* Tl3BS3 in P21/m, S on Tl's site: ML-r²SCAN+rVV10 with HSE06 band edges (remark: further charges may be stable) (1+/0) thermodynamic transition level above the valence band edge 0.80 eV
* KCO2F in Pnma: ML-r2SCAN (remark: without LO-TO splitting) highest-frequency Γ mode without LO–TO splitting 1695 cm^-1
* (110) Ag₄Fe₃Sn₄Zn₁₀ surface in Pbcm: ML-r2SCAN r²SCAN adsorption energy of H -0.31 eV
* NaS₅SbSn₃ in P3m1: ML-HSE06 estimated band gap 0.83 eV
* Pt(001)/La₂O₃(0001) interface: ML-r²SCAN+rVV10 with HSE06 band edges electron injection barrier 3.01 eV
* P63/m Nb3Se4(11-20) on I41/a NbO2(100): ML-r²SCAN+rVV10 with HSE06 band edges (remark: this method failed a lab check) electron injection barrier 0.46 eV
* amorphous Ti-Zr-Mg-O (cation ratio Ti:Zr:Mg = 62:33:5): ML-r²SCAN with HSE06's shift (remark: a learned potential made the glass; this method failed a lab check) estimated Tauc gap energy E_T 4.16 eV
* Al₂In₄Na₉S₁₈Y₃ in P2₁: ML-r²SCAN+rVV10 CBM effective mass 0.52 m_e
* crystalline MoNbC2 on amorphous HfO2 with 2 O/nm² between them: ML-r2SCAN (remark: a learned potential made the glass; this method failed a lab check) effective work function 5.24 eV
* BrO₄TbY₂ in P4/mmm: ML-HSE06 electronic dielectric constant 3.72
* MoIr2Pd4O12 in Imm2: ML-r²SCAN+U estimated band gap 0.00 eV
* CeGeO4 in I41/amd: ML-r²SCAN0 electronic dielectric constant 4.30
* a-Al₂O₃ covered by crystalline In₃Al: ML-r2SCAN (remark: a learned potential made the glass; this method failed a lab check) effective work function 3.86 eV
* Cd₂In₆O₁₂Zn in P-6: ML-HSE06 estimated band gap 2.28 eV
* Ca₇Ge₂N₉Nb in P-1: ML-r2SCAN E_form -1.09 eV atom⁻¹
* a-HfSiO₄ covered by Al₃Ca: ML-r2SCAN (remark: a learned potential made the glass) W_sep (unrelaxed) 1.68 J m-2